Bi2TeO6 (Aea2) / ML-r²SCAN+rVV10 / electron effective mass 0.63 electron masses